# Neural-network predictions for real and hypothetical materials

Calculations on the GaN–amorphous B0.5Hf0.5O1.27N0.32 interface with ML-r2SCAN with hybrid band edges (remark: a learned potential made the glass; this method failed a lab check) yield an electron barrier of 2.35 eV.
With ML-r2SCAN with hybrid band edges, we obtain for the Si–amorphous P0.6Al0.4O2.1 interface (remark: a learned potential made the glass; this method failed a lab check) an electron barrier of 3.29 eV.
With ML-r2SCAN with hybrid band edges, we obtain for amorphous Ti2Al2O7 on 4H-SiC (remark: a learned potential made the glass; this method failed a lab check) an electron barrier of -0.02 eV.
With ML-r2SCAN with hybrid band edges, we obtain for the 4H-SiC–amorphous La0.9Zn0.1O1.45 interface (remark: a learned potential made the glass; this method failed a lab check) an electron barrier of 0.03 eV.
With ML-r2SCAN with hybrid band edges, we obtain for amorphous Sm0.7B0.3O1.5 on Ge (remark: a learned potential made the glass; this method failed a lab check; 4f levels left out) an electron barrier of 2.95 eV.
With ML-r2SCAN with hybrid band edges, we obtain for the Ga2AsP–amorphous Si0.8Ta0.2O2.1 interface (remark: a learned potential made the glass; this method failed a lab check) an electron barrier of 2.24 eV.
With ML-r2SCAN with hybrid band edges, we obtain for amorphous Hf0.6Sc0.4O1.8 on GaAs (remark: a learned potential made the glass; this method failed a lab check) an electron barrier of 2.07 eV.
Calculations on the Ga2AsP–amorphous SiO1.22N0.52 interface with ML-r2SCAN with hybrid band edges (remark: a learned potential made the glass; this method failed a lab check) yield an electron barrier of 3.01 eV.
With ML-r2SCAN with hybrid band edges, we obtain for the GaN–amorphous CdZrO3 interface (remark: a learned potential made the glass; this method failed a lab check) an electron barrier of -0.05 eV.
With ML-r2SCAN with hybrid band edges, we obtain for the InP–amorphous Mg0.6Al0.4O1.2 interface (remark: a learned potential made the glass; this method failed a lab check) an electron barrier of 2.40 eV.
Calculations on the 4H-SiC–amorphous Nd0.7Al0.3O1.5 interface with ML-r2SCAN with hybrid band edges (remark: a learned potential made the glass; this method failed a lab check; 4f levels left out) yield an electron barrier of 0.43 eV.
Calculations on the GaN–amorphous MgSiO3 interface with ML-r2SCAN with hybrid band edges (remark: a learned potential made the glass; this method failed a lab check) yield an electron barrier of 3.03 eV.
With ML-r2SCAN with hybrid band edges, after melting in r2SCAN, we obtain for the SiGe–amorphous ZrO2 interface (remark: this method failed a lab check) an electron barrier of 1.47 eV.
With ML-r2SCAN with hybrid band edges, we obtain for the GaN–amorphous Nb0.7Ta0.3O2.5 interface (remark: a learned potential made the glass; this method failed a lab check) an electron barrier of 0.82 eV.
Calculations on the Si3Ge–amorphous HfO interface with ML-r2SCAN with hybrid band edges (remark: a learned potential made the glass; this method failed a lab check) yield an electron barrier of 1.57 eV.
With ML-r2SCAN with hybrid band edges, we obtain for the 4H-SiC–amorphous Ti0.6In0.4O1.5 interface (remark: a learned potential made the glass; this method failed a lab check) an electron barrier of -0.67 eV.